About these data: all values are estimated by a machine-learned model of the named method and are neither calculated nor measured. Some random noise has been added.

Here the binding energy (energy released when two neutral defects form a neutral pair) for Sn occupying one Ga site paired with C at an interstitial site at nearest-neighbour distance in β-Ga2O3 is given by surrogate HSE06 as 1.3 eV.
At the surrogate HSE06 level, the binding energy (drop in energy from two distant neutral defects to one neutral pair) for WS2 (P63/mmc) with the Cl-on-S substitution sitting right next to one In atom in place of a host W atom is 1.6 eV.
Within surrogate r2SCAN, the bulk-to-interface transfer energy (dopant energy at the best interface site minus that in the semiconductor) for substitutional N at an interface site in the YCu5/Si(110) stack (remark: an idealized interface) comes to -3.2 eV.
Estimated defect binding energy (pair and separate parts all uncharged, positive means bound) for a complex of a single F interstitial and substitutional P on the Ge site at nearest-neighbour separation in SiGe, ordered as zinc blende (the real alloy is random) (surrogate HSE06): about 1.3 eV.
Applied to an extra F atom between lattice sites at the plane of contact between TaIr3 and Si(110) (remark: an idealized interface), surrogate r2SCAN gives the bulk-to-interface transfer energy (dopant energy at the best interface site minus that in the semiconductor) as about -2.5 eV.
The surrogate r2SCAN data give the relaxed work of separation (impurity left on the energetically preferred surface) for a layer of Sc(0001) on a substrate of spinel-type MgAl2O4(001) with 1.2e15 C atoms per square centimetre sandwiched between them (remark: not checked against measurements) as 0.7 J/m².
Entry for a single Nb interstitial at the interface of Y5Ge3 on Si(111) (remark: an idealized interface): surrogate r2SCAN interface segregation energy = -1.6 eV.
Evaluating the complex binding energy (sum of the two neutral formation energies minus that of the neutral pair) for the nearest-neighbour configuration of a single Na interstitial and substitutional Zr on the Sn site in SnO2 (P42/mnm) with surrogate HSE06 gives about 0.0 eV.
